Predictions of a model fitted to DFT for known or invented materials (not calculations).

| formula | space group | theory | width of hyperbolic range [eV] |
|---|---|---|---|
| YCo2Cu3 | Cmmm | ML-r2SCAN | 0.00 |
| ScCu4Fe2 | P4/mbm | ML-r2SCAN | 0.00 |
| TaPtS5 | Cmcm | ML-r2SCAN+rVV10 | 0.59 |
| Ca5Nb7 | Cmmm | ML-r2SCAN | 0.00 |
| AgZn5Ga2 | R-3 | ML-r2SCAN | 0.00 |
| Mg6CuBi2 | P41212 | ML-r2SCAN | 0.00 |
| ErRh3B2 | P6/mmm | ML-r2SCAN | 0.00 |
| CaTa8Bi4Pb | P42/mmc | ML-r2SCAN+rVV10 | 0.00 |
| Ti2MoIn | P4/mmm | ML-r2SCAN | 0.00 |
| Mg2Cu3Ga | R-3m | ML-r2SCAN | 0.00 |
| Ta3W4Nb2 | P-3m1 | ML-r2SCAN | 0.00 |
| LaZnCrIn2FeIr4 | Immm | ML-r2SCAN | 0.00 |
| Ca2La4P3O2 | I4/mmm | ML-r2SCAN+rVV10 | 0.20 |
| Sr3Te | P-6m2 | ML-r2SCAN | 0.00 |
| Y5PtRh4 | P4/mmm | ML-r2SCAN | 0.00 |
| Y3AlC3 | Pmma | ML-r2SCAN | 0.00 |